Estimates for ideal, clean interfaces

compound  method  remark  work of separation [J/m2]
cubic NbC(100)/tetragonal ZnP2(001)  ML-estimated r2SCAN+rVV10  this method failed a lab check: work of separation  0.9
Sc(0001) on TiSi-ended Ti5Si3(10−11) (Mn5Si3 structure)  ML-estimated r2SCAN+rVV10  this method has passed no lab check, and failed one on pairs that react  3.2